Machine-learning estimates, not calculations

{"compound": "Fm-3m Cu(100) on Fm-3m Li3Sb(100)", "method": "surrogate r2SCAN+rVV10", "remark": "this method failed a lab check: work of separation", "work of separation [J/m²]": 1.56}
{"compound": "P41212 Ti5Si4(001) on Fm-3m NaF(100)", "method": "surrogate r2SCAN+rVV10", "remark": "this method failed a lab check: work of separation", "work of separation [J/m²]": 0.82}
{"compound": "BeSiN2(010)/ZnGeN2(100)", "method": "surrogate r2SCAN+rVV10", "work of separation [J/m²]": 2.15}
{"compound": "BiI3(0001)/YCuS2(100)", "method": "surrogate r2SCAN+rVV10", "work of separation [J/m²]": 0.28}
{"compound": "Fd-3m Si(111) on I4/mmm CaO2(001)", "method": "surrogate r2SCAN+rVV10", "work of separation [J/m²]": 4.7}
{"compound": "YPd3(111)/ZrIr3(111)", "method": "surrogate r2SCAN+rVV10", "work of separation [J/m²]": 4.4}
{"compound": "PdTe2(0001)/YH2(111)", "method": "surrogate r2SCAN+rVV10", "work of separation [J/m²]": 1.58}
{"compound": "ZnV2O6(001)/MgWO4(010)", "method": "surrogate r2SCAN+rVV10", "work of separation [J/m²]": 0.77}
{"compound": "CsAgO(110)/AgCuS(010)", "method": "surrogate r2SCAN+rVV10", "work of separation [J/m²]": 0.41}
{"compound": "Rh(001) on NaCl(110) (rock salt structure)", "method": "surrogate r2SCAN+rVV10", "remark": "this method failed a lab check: a work of adhesion's change between two substrates", "work of separation [J/m²]": 0.78}
{"compound": "Pm-3m TiRu(110) on R-3 Mo3Te4(10-11)", "method": "surrogate r2SCAN+rVV10", "work of separation [J/m²]": 2.12}
{"compound": "IrGe(011)/SnTe(100)", "method": "surrogate r2SCAN+rVV10", "remark": "this method failed a lab check: work of separation", "work of separation [J/m²]": 1.34}
{"compound": "PdS2(001)/Sm2O2S(01-11)", "method": "surrogate r2SCAN+rVV10", "work of separation [J/m²]": 0.51}
{"compound": "Ba5Nb4O15(0001)/InF3(01-12)", "method": "surrogate r2SCAN+rVV10", "work of separation [J/m²]": 0.5}
{"compound": "PtCoO2(0001)/MgF2(110)", "method": "surrogate r2SCAN+rVV10", "remark": "this method failed a lab check: work of separation", "work of separation [J/m²]": 1.27}
{"compound": "Ni3Si(100)/ZrB12(100)", "method": "surrogate r2SCAN+rVV10", "work of separation [J/m²]": 5.06}
{"compound": "LaTe(100)/Al(110)", "method": "surrogate r2SCAN+rVV10", "work of separation [J/m²]": 1.08}
{"compound": "NbTe2(10-1)/In(001)", "method": "surrogate r2SCAN+rVV10", "work of separation [J/m²]": 0.68}
{"compound": "I-42d MgSiAs2(001) on I4/mmm Rb2HgO2(001)", "method": "surrogate r2SCAN+rVV10", "work of separation [J/m²]": 0.45}
{"compound": "Ni3Sn4(001)/SrHCl(001)", "method": "surrogate r2SCAN+rVV10", "remark": "this method failed a lab check: work of separation", "work of separation [J/m²]": 0.33}
{"compound": "P42/ncm AuBr(001) on P4mm BaTiO3(110)", "method": "surrogate r2SCAN+rVV10", "work of separation [J/m²]": 0.28}
{"compound": "Ni5Ge3(110)/Mg(10-11)", "method": "surrogate r2SCAN+rVV10", "work of separation [J/m²]": 2.39}
{"compound": "I41/amd YVO4(100) on I41/amd ScVO4(100)", "method": "surrogate r2SCAN+rVV10", "work of separation [J/m²]": 1.55}
{"compound": "BaAg5(11-21)/In(001)", "method": "surrogate r2SCAN+rVV10", "work of separation [J/m²]": 1.48}